Within ML-HSE06, Y₂Te₂S [Cmcm] is found to have a predicted Eg of 0.73 eV.

BiIn₃Te₆ [P2₁/c] was studied in ML-HSE06, where its predicted Eg equals 0.97 eV.

Ba4GeAs4 [P-43n] was studied in ML-HSE06, where its predicted Eg equals 1.40 eV.

ZnCd₃Te₄ [P4̄3m] was studied in ML-DD-RSH-CAM with spin-orbit coupling, where its predicted Eg equals 1.79 eV.

Within ML-HSE06, Zn₄FeTe₅ [R3m] is found to have a predicted Eg of 2.03 eV.

Sr₃LaPtCrO₈ [Amm2] was studied in ML-HSE06, where its predicted Eg equals 2.58 eV.

KIn(SH)4 [I-4] was studied in ML-HSE06, where its predicted Eg equals 4.13 eV.

Within ML-HSE06, BaMgSe₂ [R3̄m] is found to have a predicted Eg of 2.53 eV.

Within ML-HSE06, Li₂CuW₂O₈ [P1̄] is found to have a predicted Eg of 3.79 eV.

Within ML-HSE06, KNiIrF6 [Imma] is found to have a predicted Eg of 3.47 eV.

Within ML-HSE06, Rb3Bi2F9 [P321] is found to have a predicted Eg of 5.68 eV.

Within ML-HSE06 with spin-orbit coupling, La₂Ge₃Te₃Se [Immm] is found to have a predicted Eg of 0.00 eV.

Within ML-HSE06, BaTl₃Nb₄O₁₂ [P4/mmm] is found to have a predicted Eg of 0.00 eV.

Within ML-GW (G₀W₀@r²SCAN), BeP₂O₆ [C2/m] is found to have a predicted Eg of 10.21 eV.

BiTe₂F₆ [P1̄] was studied in ML-G0W0 with spin-orbit coupling, where its predicted Eg equals 2.39 eV.

Within ML-HSE06, ZnAl₂SnO₆ [Pna2₁] is found to have a predicted Eg of 4.41 eV.

SrPrGaSe₄ [P6̄2c] was studied in ML-HSE06 (remark: 4f levels left out), where its predicted Eg equals 1.94 eV.

Within ML-HSE06, Ba₂Cu₂SnGe [P31m] is found to have a predicted Eg of 0.00 eV.

Within ML-G0W0 with spin-orbit coupling, Zn₃CdTe₄ [Pmm2] is found to have a predicted Eg of 1.99 eV.

Within ML-HSE06, CsPtUSe₃ [C2/m] is found to have a predicted Eg of 0.40 eV.

Within ML-HSE06, BaLa₃NiAlO₈ [Pmc2₁] is found to have a predicted Eg of 3.79 eV.

Within ML-HSE06, Dy2O2S [P-3m1] (remark: 4f levels left out) is found to have a predicted Eg of 4.12 eV.

Within ML-HSE06, EuPtSi [P2₁3] is found to have a predicted Eg of 0.00 eV.

Na2Al4SnTe8 [P-1] was studied in ML-HSE06, where its predicted Eg equals 2.19 eV.

Within ML-HSE06, FeIrTa₂O₈ [Cmm2] is found to have a predicted Eg of 1.30 eV.

BeF₂ [Pnma] was studied in ML-HSE06, where its predicted Eg equals 10.54 eV.

NaLi₂NbSi₄O₁₂ [P2₁] was studied in ML-HSE06, where its predicted Eg equals 5.86 eV.

LaNbO₄ [Pbca] was studied in ML-HSEsol, where its predicted Eg equals 4.90 eV.

Within ML-HSE06, Gd₂MgGeO₆ [P2₁/c] is found to have a predicted Eg of 6.38 eV.

CrS₃ [Pmmn] was studied in ML-HSE06, where its predicted Eg equals 0.43 eV.

La3In3H6N4 [P-4] was studied in ML-HSE06, where its predicted Eg equals 2.38 eV.

Within ML-HSE06, Ca₃Y₄F₁₈ [Pbcm] is found to have a predicted Eg of 9.45 eV.